{"compound": "melt-quenched amorphous Mg-Si-Sr-O (cation ratio Mg:Si:Sr = 50:38:12)", "method": "an ML model of a learned potential", "ρ [g/cm^3]": 3.01}
{"compound": "amorphous Ge39Si6Ga5Te23As27", "method": "an ML model of a learned potential", "ρ [g/cm^3]": 4.96}
{"compound": "amorphous Si49La27Al15Mn9 oxide", "method": "an ML model of a learned potential", "ρ [g/cm^3]": 3.65}
{"compound": "melt-quenched amorphous Si-Al-Ta-O (cation ratio Si:Al:Ta = 70:15:15)", "method": "an ML model of a learned potential", "ρ [g/cm^3]": 2.96}
{"compound": "melt-quenched amorphous Si-La-Ti-O (cation ratio Si:La:Ti = 60:31:9)", "method": "an ML model of a learned potential", "ρ [g/cm^3]": 3.71}
{"compound": "amorphous Si61Sc16Ti14Mg9 oxide", "method": "an ML model of a learned potential", "ρ [g/cm^3]": 2.61}
{"compound": "melt-quenched amorphous scandium-arsenic-antimony (18 at.% Sc, 31 at.% As and 51 at.% Sb)", "method": "an ML model of a learned potential", "ρ [g/cm^3]": 5.21}
{"compound": "melt-quenched amorphous Si₂₃.₉Ta₈.₈Y₄O₃₇.₉N₂₅.₃", "method": "an ML model of a learned potential", "ρ [g/cm^3]": 4.45}
{"compound": "amorphous La63Al21Se16 oxide", "method": "an ML model of a learned potential", "ρ [g/cm^3]": 5.32}
{"compound": "melt-quenched amorphous Al-Y-Si-O (cation ratio Al:Y:Si = 57:27:16)", "method": "an ML model of a learned potential", "ρ [g/cm^3]": 3.51}
{"compound": "amorphous Ge28Sb15S47Se10", "method": "an ML model of a learned potential", "ρ [g/cm^3]": 3.72}
{"compound": "amorphous Si81Al19 oxynitride with 24% N", "method": "an ML model of a learned potential", "ρ [g/cm^3]": 2.54}